the C2 N2 Nb1 Ti3(103) surface (#123) was studied in ML-r²SCAN, where its E_vac − EF equals 3.27 eV.
the Co1 In1 Pt1 Sc1(110) surface (#216) was studied in ML-r²SCAN, where its E_vac − EF equals 4.17 eV.
the Au1 Sc6 Sn1(221) surface (#200) was studied in ML-r²SCAN, where its E_vac − EF equals 3.26 eV.
the N3 Pr4(0001) surface (#166) was studied in ML-rev-vdW-DF2, where its E_vac − EF equals 3.88 eV.
the Ag3 Cs1 Si2(011) surface (#59) was studied in ML-r²SCAN, where its E_vac − EF equals 2.95 eV.
Within ML-r²SCAN, the Ba4 In3 Sn1(100) surface (#25) is found to have an E_vac − EF of 2.70 eV.
the Fe1 Ge1 S5 Sm2(101) surface (#140) was studied in ML-r²SCAN, where its E_vac − EF equals 4.76 eV.
the Ho5 N2(111) surface (#15) was studied in ML-r²SCAN, where its E_vac − EF equals 2.89 eV.